# Learned estimates of DFT results for materials that may not exist (not calculations)

Sc4Co2Zn (R-3m) / ML-DFT (r2SCAN) / ħω_p: 2.71 eV
Cd2CaZn6 (P6/mmm) / ML-DFT (r2SCAN) / ħω_p: 6.76 eV
tetragonal Y2Fe10Co4B (P42/mnm) / ML-DFT (r2SCAN) / ħω_p: 3.02 eV
tetragonal Y10IrPt4Au (I4/mcm) / ML-DFT (r2SCAN) / ħω_p: 1.89 eV
monoclinic Y4RuTe2S (P2/m) / ML-r²SCAN+rVV10 / ħω_p: 2.58 eV
monoclinic CaY2HfP4 (P2/m) / ML-DFT (r2SCAN) / ħω_p: 1.86 eV
tetragonal GaRhSn2 (P4/mmm) / ML-DFT (r2SCAN) / ħω_p: 5.88 eV
tetragonal TiNiCu2 (I4/mmm) / ML-DFT (r2SCAN) / ħω_p: 3.70 eV
tetragonal Sr2La4P3O2 (I4/mmm) / ML-r²SCAN+rVV10 / ħω_p: 2.60 eV
tetragonal Mg4MnPt5 (P4/mmm) / ML-DFT (r2SCAN) / ħω_p: 5.23 eV
orthorhombic TaNi4B2 (Cmmm) / ML-DFT (r2SCAN) / ħω_p: 5.07 eV
tetragonal Mn4Si3 (P42/mnm) / ML-DFT (r2SCAN) / ħω_p: 2.16 eV